Machine-learning estimates, not calculations

crystal; method; remark; ideal work of separation [J/m2]
hexagonal Ti(0001)/rhombohedral BaGeF6(11-20) interface; ML-predicted r²SCAN+rVV10; this method failed a lab check: work of separation; 1.54
cubic Ra(100)/cubic KF(100) interface; ML-predicted r²SCAN+rVV10; this method failed a lab check: work of separation; 0.26
orthorhombic Sr2SnS4(100)/hexagonal LaSeF(0001) interface; ML-predicted r²SCAN+rVV10; -; 0.96
cubic Li(111)/cubic KMnF3(100) interface; ML-predicted r²SCAN+rVV10; this method failed a lab check: work of separation; 1.93